Estimates from a network trained on simulations for known or invented materials (not simulated directly):

* FeCoMg14O16 (No. 47): ML-r2SCAN+U and HSE06 electronic permittivity 3.2
* amorphous Y62Ga30As8 oxide: ML-HSE06 (remark: a learned potential made the glass) estimated gap with tail states 4.7 eV
* TiNi2O4(011) slab (No. 62): ML-PBEsol surface energy 1.2 J/m2
* Ir (Fm-3m), dilute Sc solute: ML-r2SCAN heat of solution from its element -2.4 eV
* amorphous Ge35Si8Te57: an ML model of a learned potential density 5.1 g/cm³
* Cs3Ge8Bi (No. 44): ML-r2SCAN mean lattice thermal conductivity with one isotope of each element at 300 K by the Boltzmann equation in r2SCAN 0.32 W/(m K)
* InZn2La2 (No. 12): ML-r2SCAN formation energy -0.5 eV/atom
* InNi6Ca3B2 (No. 166): ML-r2SCAN shear modulus 50 GPa